Estimates, from a fitted model

ML-estimated band gap [electron volts]:
Cd0.86Zn0.14Te: 1.61
Ge0.25Pb0.75Se: 0.34
SiSeS: 2.61
Ni0.15Co2.85In2S2: 0.37
SnRuSBr5: 1.42
Zn0.91Ca0.09O: 3.30
Ba3Ru3BrO10: 0.77
Ca2LaInTe5: 1.37
TlYS2: 2.08
Mo0.97W0.03N2: 1.46
Bi1.8Fe0.2GdO4Cl: 2.15
P42/nmc Zn0.01Mg2.99P2: 1.76
MgV2NiO7: 2.14
FeGa2PbS5: 1.69
Sr0.7Zn0.3Tl2O6: 2.28
Cu0.98Ag0.02SnIrS4: 0.97
Te0.03W0.97O3: 2.77
V0.8Tb0.2S4 (C2/c, #15): 1.37
WBr2O2: 2.20
Be6Si6O24K12 (R-3, #148): 6.68
Sr2V2Te2O11: 3.08
Pb0.05Xe0.95: 7.35
Fe1.6Y0.4O3: 1.90
Ba3Pr3(Ni3O7)2: 1.56